ML-r2SCAN predicts that tetragonal In2ZnSc (P4/mmm, tetragonal) has a B/G of 1.49.

ML-r2SCAN and PBEsol+U gives trigonal GaBi7Ge8Te20 (P3m1, trigonal) a piezoelectric coefficient d33 maximized over crystal orientation of 36.4 pC/N.